Estimates for ideal, clean interfaces

Task: estimate the surrogate r²SCAN+rVV10 result for cubic LaSe(100)/hexagonal NbSe₂(0001).
Answer: work of separation W_sep 1.87 J/m^2

Q: What does surrogate r²SCAN+rVV10 give for tetragonal TiAl(110)/cubic CdSe(100) (remark: this method failed a lab check: work of separation)?
A: The work of separation W_sep is 1.74 J/m^2.

Q: What does surrogate r²SCAN+rVV10 give for TaN(101̄0) (P6̄2m)/tetragonal NbGa₃(101)?
A: The work of separation W_sep is 3.4 J/m^2.

Task: estimate the surrogate r²SCAN+rVV10 result for cubic SrHg(110)/tetragonal In(110).
Answer: work of separation W_sep 1.35 J/m^2

Task: estimate the surrogate r²SCAN+rVV10 result for cubic Al(111)/orthorhombic SiSe₂(110) (remark: this method failed a lab check: work of separation).
Answer: work of separation W_sep 0.26 J/m^2

Q: What does surrogate r²SCAN+rVV10 give for In(101) on an IrO₂(110) substrate (remark: this method has passed no lab check, and failed one on pairs that react)?
A: The work of separation W_sep is 2.3 J/m^2.

Task: estimate the surrogate r²SCAN+rVV10 result for cubic Mo(110)/monoclinic LaNbO₄(010) (remark: this method failed a lab check: work of separation).
Answer: work of separation W_sep 1.35 J/m^2

Task: estimate the surrogate r²SCAN+rVV10 result for tetragonal Nb₄O₅(100)/orthorhombic BaZnF₄(010) (remark: this method failed a lab check: work of separation).
Answer: work of separation W_sep 1.03 J/m^2

Task: estimate the surrogate r²SCAN+rVV10 result for hexagonal MgB₂(101̄1)/tetragonal BaNb₄O₆(001).
Answer: work of separation W_sep 1.31 J/m^2

Q: What does surrogate r²SCAN+rVV10 give for cubic Fe₃Al(110)/tetragonal ZrAl₃(101)?
A: The work of separation W_sep is 3.16 J/m^2.

Task: estimate the surrogate r²SCAN+rVV10 result for orthorhombic TiB(001)/rhombohedral Ag₃AsS₃(112̄0) (remark: this method failed a lab check: work of separation).
Answer: work of separation W_sep 3.13 J/m^2

Task: estimate the surrogate r²SCAN+rVV10 result for tetragonal TiAl(110)/monoclinic ZrO₂(111) (remark: this method failed a lab check: work of separation).
Answer: work of separation W_sep 1.64 J/m^2

Task: estimate the surrogate r²SCAN+rVV10 result for cubic SnTe(100)/tetragonal SnO₂(100).
Answer: work of separation W_sep 0.54 J/m^2

Q: What does surrogate r²SCAN+rVV10 give for cubic Rh(111)/rhombohedral ScAlCO(011̄2) (remark: this method failed a lab check: work of separation)?
A: The work of separation W_sep is 2.02 J/m^2.

Q: What does surrogate r²SCAN+rVV10 give for Fm-3m ThN(111) on C2/m TaSb2(10-1)?
A: The work of separation W_sep is 2.25 J/m^2.

Q: What does surrogate r²SCAN+rVV10 give for tetragonal TlAlF₄(001)/orthorhombic ScAlN₂(010) [wurtzite (10-10)]?
A: The work of separation W_sep is 0.64 J/m^2.

Q: What does surrogate r²SCAN+rVV10 give for cubic FeNi₃(110)/cubic BaNbO₃(100)?
A: The work of separation W_sep is 2.74 J/m^2.

Task: estimate the surrogate r²SCAN+rVV10 result for tetragonal Nb₅Te₄(110)/cubic CsBr(110) (remark: this method failed a lab check: work of separation).
Answer: work of separation W_sep 0.31 J/m^2

Task: estimate the surrogate r²SCAN+rVV10 result for orthorhombic Y₃Ge₅(011)/tetragonal Sn(110).
Answer: work of separation W_sep 1.29 J/m^2

Q: What does surrogate r²SCAN+rVV10 give for cubic ScAl₃(100)/cubic LiI(110) (remark: this method failed a lab check: work of separation)?
A: The work of separation W_sep is 0.44 J/m^2.

Q: What does surrogate r²SCAN+rVV10 give for hexagonal BaAg₅(112̄1)/orthorhombic SrZnO₂(100) (remark: this method failed a lab check: work of separation)?
A: The work of separation W_sep is 1.1 J/m^2.

Q: What does surrogate r²SCAN+rVV10 give for R-3m PdCoO2(0001) on I-42d AgInSe2(101) (remark: this method failed a lab check: work of separation)?
A: The work of separation W_sep is 2.51 J/m^2.

Task: estimate the surrogate r²SCAN+rVV10 result for Fd-3m YNi2(111) on P-3m1 Sc2C(0001).
Answer: work of separation W_sep 2.43 J/m^2

Q: What does surrogate r²SCAN+rVV10 give for cubic HoTl(110)/cubic BeSe(110) (remark: this method failed a lab check: work of separation)?
A: The work of separation W_sep is 1.22 J/m^2.

Q: What does surrogate r²SCAN+rVV10 give for tetragonal SrGa₄(103)/cubic Ni(111)?
A: The work of separation W_sep is 2.85 J/m^2.

Task: estimate the surrogate r²SCAN+rVV10 result for R-3m PdCoO2(01-12) on Fm-3m CoSi2(111).
Answer: work of separation W_sep 2.24 J/m^2

Task: estimate the surrogate r²SCAN+rVV10 result for Fd-3m YIr2(111) on Fm-3m Pt(110).
Answer: work of separation W_sep 4.87 J/m^2

Task: estimate the surrogate r²SCAN+rVV10 result for Fm-3m YH2(111) on Pnma SrZnO2(101) (remark: this method failed a lab check: work of separation).
Answer: work of separation W_sep 1.13 J/m^2

Q: What does surrogate r²SCAN+rVV10 give for tetragonal TiGa₃(112)/monoclinic Y₂MoO₆(100) (remark: this method failed a lab check: work of separation)?
A: The work of separation W_sep is 1.54 J/m^2.

Q: What does surrogate r²SCAN+rVV10 give for tetragonal NbRu(101)/cubic YZn(111)?
A: The work of separation W_sep is 3.29 J/m^2.

Task: estimate the surrogate r²SCAN+rVV10 result for Fd-3m YNi2(100) on Pm-3m Ca3BiN(110) (remark: this method failed a lab check: work of separation).
Answer: work of separation W_sep 1.82 J/m^2

Task: estimate the surrogate r²SCAN+rVV10 result for orthorhombic Ru₂Si(100)/cubic Li(110).
Answer: work of separation W_sep 2.71 J/m^2